Formula & Space group & Case & Theory & Remark & Result \\
\hline
Sc3GeB4Ir & P-3c1 & - & ML-r2SCAN, quasi-harmonic to first order & - & r²SCAN orientation-averaged coefficient of linear thermal expansion at 300 K 8.2 ×10⁻⁶ K⁻¹ \\
ErZn12/Ge(110) & - & - & ML-DFT-r2SCAN & - & γ_int 0.76 J m-2 \\
two-layer TaFeSe3 & - & - & ML-r2SCAN+rVV10 & this method failed a lab check & work of adhesion 0.314 J m-2 \\
NdHf2N3 & P-3m1 & - & ML-DFT-r2SCAN & - & elastic shear modulus 157 GPa \\
tetragonal BiOI(001)/hexagonal LiO(10-12) heterojunction, fit 3 & - & - & ML-r2SCAN+rVV10 with HSE06 band edges & - & hole barrier from BiOI into LiO -0.58 eV \\
VGe3Te7Pd3 & P63mc & - & ML-DFT-r2SCAN & - & plasma energy ħω_p (r2SCAN) 1.71 eV \\
monolayer GeSe on Pt(110) & - & - & ML-r2SCAN+rVV10 & - & ideal work of separation (unrelaxed) 3.64 J m-2 \\
Tl2Rh2F & C2/m & - & ML-DFT-r2SCAN & - & predicted band gap 0.00 eV \\
amorphous La64Al25B11 oxynitride with 10% N & - & - & ML-r2SCAN+rVV10 & a learned potential made the glass & Young's modulus of elasticity 82 GPa \\
AgPdKF6(110) surface & P42nm & from the bulk band edges & ML-DFT-HSE06 & - & VBM depth below vacuum 8.06 eV \\
fluorite-type NiSi2(111)/hexagonal Sc2O2S(0001) interface & - & - & ML-r2SCAN+rVV10 with HSE06 band edges & this method failed a lab check & Schottky barrier to the conduction band 0.69 eV \\
a-Zr–Lu–Zn–Al–O–N (21.7 at.% Zr, 12.4 at.% Lu, 3.2 at.% Zn, 2.8 at.% Al, 40.7 at.% O and 19.2 at.% N) & - & - & ML-r2SCAN with HSE06's shift & a learned potential made the glass; this method failed a lab check & predicted optical gap E_opt from Tauc extrapolation 3.45 eV \\
cubic SrF2(110)/trigonal CaMg2Sb2(10-11) heterojunction & - & - & ML-r2SCAN+rVV10 with HSE06 band edges & - & hole barrier from SrF2 into CaMg2Sb2 -6.67 eV \\
U3Ag3Sn4 & Cm & - & ML-DFT-r2SCAN & - & predicted band gap 0.00 eV \\
C10H8I2N2O & C2/c & - & ML-r2SCAN+rVV10 & - & me* 4.1 m_e \\
WN/AlN(0001) & - & - & ML-r2SCAN with HSE06 band edges & this method failed a lab check & Schottky barrier to the conduction band 2.41 eV \\
Ga5Ge2Sb3As2 & P1 & - & ML-r2SCAN+rVV10 & - & me* 0.063 m_e \\
a-Hf0.8Ge0.2O1.2 gate dielectric on Ge & - & - & ML-r2SCAN with hybrid band edges & a learned potential made the glass; this method failed a lab check & electron barrier from Ge into Hf0.8Ge0.2O1.2 2.27 eV \\
Sc4AgAu5 & P4/mmm & (100) surface & ML-DFT-r2SCAN & - & surface energy σ 1.41 J m-2 \\
LiSiSe2 & P2/m & - & ML-r2SCAN+rVV10, quasi-harmonic to first order & - & r²SCAN orientation-averaged coefficient of linear thermal expansion at 300 K 25.5 ×10⁻⁶ K⁻¹ \\
RbTlO & C2/m & - & ML-r2SCAN+rVV10 & without LO-TO splitting & highest-frequency Γ mode without LO–TO splitting 379 cm-1 \\
Cs2TiI2Br4 & I4/mmm & - & ML-r2SCAN+rVV10 & - & hole effective mass 1.20 m_e \\
Ti2Ga on InAlAs2(110) & - & - & ML-r2SCAN with HSE06 band edges & this method failed a lab check & Schottky barrier to the conduction band 0.35 eV \\
K(110) in contact with BaO-ended BaZrO3(001) & - & - & ML-r2SCAN+rVV10 with HSE06 band edges & - & Schottky barrier to the conduction band 0.77 eV \\
Zr3Pd4In & Pmmm & In_Zr + Zr_In antisite pair, charge: 0 & ML-DFT-r2SCAN & - & energy required to interchange two atoms on nearby lattice sites 0.40 eV \\
PtAu2(001) surface & Cmcm & - & ML-DFT-r2SCAN & - & work function 5.42 eV \\
a-Si–Ti–O (19.3 at.% Si, 14 at.% Ti and 66.7 at.% O) & - & - & an ML model of a learned potential & - & density (d) 2.77 g/cm3 \\
Ca6Sc2CuPd5 & C2 & - & ML-DFT-r2SCAN & - & elastic shear modulus 19.6 GPa \\
InP0.875Sb0.125/In0.3125Ga0.6875As0.8125P0.1875 on In0.5625Al0.4375P(001) & - & - & ML-HSE06+SOC & this method failed a lab check & hole barrier from InP0.875Sb0.125 into In0.3125Ga0.6875As0.8125P0.1875 0.12 eV \\
LaIn3Fe4O12 & P63/mcm & - & ML-DFT-HSE06 & - & clamped-ion dielectric permittivity ε(∞) 4.81 \\
In0.3125Ga0.6875Sb/In0.25Ga0.75Sb on InP(001) & - & - & ML-HSE06+SOC & this method failed a lab check & electron barrier from In0.3125Ga0.6875Sb into In0.25Ga0.75Sb 0.03 eV \\
amorphous Mo62Sc15Nb12Zr11 oxide & - & - & ML-r2SCAN+rVV10 & a learned potential made the glass & Young's modulus of elasticity 55 GPa \\